Machine-learning estimates, not calculations

Compound & Method & Work of separation [J/m²] \\
\hline
L12 HfIr$_{3}$(111)/cubic SrHg(110) interface & estimated r2SCAN+rVV10 & 2.5 \\
tetragonal TiAl(001)/orthorhombic Ti$_{3}$B$_{4}$(001) interface & estimated r2SCAN+rVV10 & 3.5 \\
Pnma LaGaO3(001) on Pnma LaRhO3(001) & estimated r2SCAN+rVV10 & 3.3 \\
tetragonal AlGaAs$_{2}$(100) [zincblende (110)]/hexagonal CaIn$_{2}$P$_{2}$(10$\bar{1}$0) interface & estimated r2SCAN+rVV10 & 1 \\